A fitted model's guesses for materials that may not exist (not simulated directly):

formula; method; minimum interfacial distance [angstrom]
cubic TaN(100) grown on tetragonal TaP(001); ML-r²SCAN+rVV10; 2.2
cubic antiperovskite Na3OCl(110) grown on hexagonal WS2(0001); ML-r²SCAN+rVV10; 2.9
orthorhombic ScSi(010) grown on orthorhombic RuSb2(110); ML-r²SCAN+rVV10; 2.6
Fm-3m LaH2(110) on P-3m1 Pd3P2S8(0001); ML-r²SCAN+rVV10; 2.8
hexagonal LaGa2(10-11) grown on monoclinic ScAl3N4(010) [wurtzite (11-20)]; ML-r²SCAN+rVV10; 2.0
body-centered cubic Li(100) grown on tetragonal Si3Ge(210) [diamond structure (310)]; ML-r²SCAN+rVV10; 2.5
hexagonal Zr(0001) grown on cubic BeS(110); ML-r²SCAN+rVV10; 2.5
bcc Cr(110) grown on trigonal Pr2O2Se(0001); ML-r²SCAN+rVV10; 2.0
Nowotny–Juza LiZnP(110) grown on cubic K2SiF6(111); ML-r²SCAN+rVV10; 2.2
Cmce Ba2PdF6(100) on Pm-3m UO3(100); ML-r²SCAN+rVV10; 2.2
tetragonal NbPd3(112) grown on cubic Pd13Te3(111); ML-r²SCAN+rVV10; 2.6
pyrite-type PtAs2(100) grown on tetragonal Nb4O5(100); ML-r²SCAN+rVV10; 2.3
monoclinic TaTe2(20-1) grown on orthorhombic Si2N2O(100); ML-r²SCAN+rVV10; 2.1
Pm-3m TmAu(110) on Fd-3m Ge(111); ML-r²SCAN+rVV10; 2.7
tetragonal SnO2(100) grown on hexagonal BeO(11-20); ML-r²SCAN+rVV10; 1.6
cubic Cu3TaSe4(110) grown on orthorhombic InOF(101); ML-r²SCAN+rVV10; 1.9
β-ZrMo2O8(20-1) grown on tetragonal PtS(101); ML-r²SCAN+rVV10; 2.1
orthorhombic PdGe(111) grown on cubic PbSe(110), fit 3; ML-r²SCAN+rVV10; 2.5
orthorhombic CaTiO3(100) grown on tetragonal Hf2Ge(112); ML-r²SCAN+rVV10; 2.0
orthorhombic Ge2ON2(100) grown on hexagonal ZnO(10-10); ML-r²SCAN+rVV10; 1.8
Fm-3m ErAs(100) on P63/mmc Sc2O2S(0001); ML-r²SCAN+rVV10; 2.3
AlB2-type ThNi2(10-11) grown on orthorhombic Ca2Ga2O5(010); ML-r²SCAN+rVV10; 2.0
P4/nmm WO3(001) on Fm-3m SrO(100); ML-r²SCAN+rVV10; 2.7
trigonal Co2AlSi2(0001) grown on Co2Si-type Ni2Ge(100); ML-r²SCAN+rVV10; 2.2